Machine-learning estimates, not calculations

| compound | theory | remark | work of separation (WoS) [J/m²] |
|---|---|---|---|
| cubic SiGe(110)/hexagonal WSe$_2$(0001) junction | ML-estimated r²SCAN+rVV10 | - | 0.29 |
| P63/mmc Ti3SiC2(0001) on P6/mmm ThNi2(0001) | ML-estimated r²SCAN+rVV10 | - | 5.17 |
| I4/mcm Nb5Si3(100) on P4/mmm TiAl(001) | ML-estimated r²SCAN+rVV10 | - | 4.12 |
| cubic LaRh$_2$(111)/trigonal MgO$_2$H$_2$(0001) junction | ML-estimated r²SCAN+rVV10 | this method failed a lab check: work of separation | 1.14 |
| hexagonal ZnO(10$\bar{1}$0)/cubic BaS(100) junction | ML-estimated r²SCAN+rVV10 | - | 0.91 |
| fcc Pt(100)/hexagonal SrCuAs(10$\bar{1}$0) junction | ML-estimated r²SCAN+rVV10 | this method failed a lab check: work of separation | 2.69 |
| cubic Ca(100)/C15 ZrW$_2$(111) junction | ML-estimated r²SCAN+rVV10 | - | 2.37 |
| orthorhombic BaPbO$_3$(121)/orthorhombic K$_2$PtS$_2$(011) junction | ML-estimated r²SCAN+rVV10 | - | 0.61 |
| cubic ScB$_{12}$(100)/C15 NdPt$_2$(110) junction | ML-estimated r²SCAN+rVV10 | - | 3.44 |
| orthorhombic NiGe(001)/cubic BaO(100) junction | ML-estimated r²SCAN+rVV10 | this method failed a lab check: work of separation | 0.99 |
| C2/c Pd5B2(100) on R-3c InF3(01-12) | ML-estimated r²SCAN+rVV10 | this method failed a lab check: work of separation | 1.12 |
| β-TeO$_3$(10$\bar{1}$1)/cubic SiC$_2$N$_4$(100) junction | ML-estimated r²SCAN+rVV10 | - | 1.25 |